Machine-learning estimates, not calculations

At the surrogate r2SCAN+rVV10 level, cubic TaIr₃(111) grown on cubic LaRh₂(111) shows a work of separation of 3.8 J m-2.
According to surrogate r2SCAN+rVV10, monoclinic NbTe₂(201̄) grown on hexagonal Ti₂GaC(0001) has a work of separation of 2.5 J m-2.
At the surrogate r2SCAN+rVV10 level, TiSi₂(021) (Cmcm) grown on PuBr3-type DyCl₃(010) (remark: this method failed a lab check: work of separation) shows a work of separation of 0.3 J m-2.
According to surrogate r2SCAN+rVV10, hexagonal AuSn(0001) grown on α-Ga(100) has a work of separation of 1.8 J m-2.
According to surrogate r2SCAN+rVV10, defect chalcopyrite ZnIn₂Se₄(100) grown on PbFCl-type NdSF(001) has a work of separation of 0.3 J m-2.
At the surrogate r2SCAN+rVV10 level, tetragonal ZrSiSe(001) grown on orthorhombic Ag₃Sn(100) shows a work of separation of 0.6 J m-2.
According to surrogate r2SCAN+rVV10, hexagonal Hf₅Ge₃(101̄0) grown on bcc K(100) has a work of separation of 0.9 J m-2.
At the surrogate r2SCAN+rVV10 level, fcc Ag(111) grown on antifluorite Ir₂P(111) shows a work of separation of 2.5 J m-2.
At the surrogate r2SCAN+rVV10 level, Fm-3m CdO(100) on F-43m CuI(110) shows a work of separation of 0.4 J m-2.
At the surrogate r2SCAN+rVV10 level, Cmce CoGe2(110) on I-4 Zr3Te(101) shows a work of separation of 3.1 J m-2.
According to surrogate r2SCAN+rVV10, bcc Cr(111) grown on triclinic HfZrO₄(001) [baddeleyite (001)] (remark: this method failed a lab check: work of separation) has a work of separation of 2.2 J m-2.
At the surrogate r2SCAN+rVV10 level, cubic Cu₃Au(111) grown on L21 Co₂MnAl(111) shows a work of separation of 3.2 J m-2.
At the surrogate r2SCAN+rVV10 level, tetragonal TaAs(001) grown on hexagonal Ru(0001) shows a work of separation of 5.8 J m-2.
According to surrogate r2SCAN+rVV10, a Zr(0001)/fluorite-type BaF₂(110) stack (remark: this method failed a lab check: a work of adhesion's change between two substrates) has a work of separation of 0.9 J m-2.
At the surrogate r2SCAN+rVV10 level, tetragonal Nb₅Si₃(110) grown on trigonal AgScSe₂(101̄2) (remark: this method failed a lab check: work of separation) shows a work of separation of 2.3 J m-2.
At the surrogate r2SCAN+rVV10 level, I4/mcm CuAl2(110) on P63/mmc Tm(0001) shows a work of separation of 3.1 J m-2.